Machine-learning estimates, not calculations

ferroelectric orthorhombic hafnium oxide, Cr–Lu complex (Cr(i)–Lu(Hf)) / ML-hybrid DFT (HSE06) / binding energy (positive if they attract) (Lu_Hf(-1) + Cr_i(+2) → Lu_Hf–Cr_i(+1)): 0.57 eV